Approximate values from a learned model for materials that may not exist.

Calculations on an Er2Pt/c-BN (001) Schottky junction with ML-r2SCAN with HSE06 band edges (remark: this method failed a lab check; 4f levels left out) yield an E_c − E_F at the interface of 3.5 eV.
Calculations on the point defect Sb_Te in ordered CuAlTe1.5Se0.5 (C2, #5) with ML-DD-RSH-CAM (remark: further charges may be stable) yield a transition level ε(0/-1) measured from the VBM of 0.6 eV.
Calculations on Y on Sr's site in Sr2SnO4 (I4/mmm) (in the growth that favours it most) with ML-r2SCAN with HSE06 band edges (remark: further charges may be stable) yield a defect formation energy at mid-gap of 0.0 eV.
With ML-HSE06+D3, we obtain for Mg2Te3Se7O22 (C2, #5) a ΔH_f of -1.0 eV atom⁻¹.